Estimates, from a fitted model

Columns: ML-estimated bandgap [electron volts]; ML-estimated enthalpy of formation [eV/atom]; ML-estimated bulk modulus [GPa]; ML-estimated modulus of elasticity [gigapascals]; ML-estimated Debye temperature [K]
Ba$_{2}$SrV$_{2}$In$_{4}$O$_{14}$, 3.11 -2.50 90 109 357
Ca$_{9.5}$Ba$_{0.5}$Ge$_{16}$Bi$_{6}$O$_{51}$, 3.68 -2.18 90 102 377
SiS$_{0.1}$O$_{0.9}$, 3.47 -2.03 59 94 513
TlCr$_{1.6}$Co$_{0.4}$S$_{4}$, 0.75 -0.74 59 75 260
PbMn$_{2}$Se$_{2}$O$_{8}$, 3.22 -1.40 55 67 296
ZnIn2Se2.47Te1.53, 1.68 -0.62 35 46.6 192
KLaSnSe$_{4}$, 2.07 -1.35 21 30.0 164
Sr$_{3}$Sb$_{0.6}$Bi$_{0.4}$N, 0.96 -1.07 51 90 279
BaLuCl0.7Br0.3O2, 5.40 -3.41 79 101 279
W$_{0.6}$Mo$_{0.4}$O$_{3}$, 2.64 -2.08 80 145 368
Sr$_{2}$Sb$_{2}$S$_{3}$Se$_{2}$, 1.57 -1.21 37 48.6 218
Bi$_{2}$GdO$_{4}$Cl$_{0.92}$Br$_{0.08}$, 2.38 -2.17 74 92 277
MgNa$_{2}$Sb$_{4}$O$_{12}$, 3.88 -1.88 130 182 502
Pd$_{3}$Ba$_{2}$Se$_{2}$, 1.58 -1.25 57 65 201
Pt0.2Zr0.8O2, 2.91 -3.18 190 220 481
PbCu(PO$_{4}$)$_{2}$, 2.39 -1.85 68 93 366
CeErSe$_{3}$, 1.11 -2.13 72 80 228
AuFeO$_{3}$, 1.50 -0.90 130 145 330
Lu$_{2}$(MoO$_{4}$)$_{3}$, 3.71 -2.58 53 72 300
BaGa$_{2}$GeSe$_{5.64}$S$_{0.36}$, 2.42 -1.01 37 50 214
Nd$_{4}$Te$_{8}$Sn$_{2}$Bi$_{2}$Se$_{3}$, 0.33 -1.04 45 57 181
YLu3S6, 2.48 -2.32 75 89 272
Cs$_{2}$KSb, 1.17 -0.54 14 16.2 124
Ca3B2P4, 1.81 -0.88 54 79 400